ML-r²SCAN+rVV10 shifted to the HSE06 gap predicts that K₂NbI₄Br₂ [P-1] has a birefringence at 589 nm of 0.27.
ML-r²SCAN shifted to the HSE06 gap predicts that H₄SrCaGe₂O₈ [Pbcm] has a birefringence at 589 nm of 0.0199.
ML-r²SCAN+U shifted to the HSE06 gap predicts that Sr₃In₂MoO₉ [P4₂/mmc] has a birefringence at 589 nm of 0.0228.
ML-r²SCAN shifted to the HSE06 gap predicts that RaBeNH [P3m1] has a birefringence at 589 nm of 0.129.
ML-r²SCAN shifted to the HSE06 gap predicts that InHg(SeO₃)₂ [P2₁/c] has a birefringence at 589 nm of 0.132.
ML-r²SCAN+rVV10 shifted to the HSE06 gap predicts that Cs₂LiPuBr₆ [P2₁/c] has a birefringence at 589 nm of 0.0110.
ML-r²SCAN shifted to the HSE06 gap predicts that Mg₃MoO₂N₂ [P6₃/mmc] has a birefringence at 589 nm of 1.09.
ML-r²SCAN shifted to the HSE06 gap predicts that CdVSe₂(SeH) [P2₁/c] has a birefringence at 589 nm of 0.65.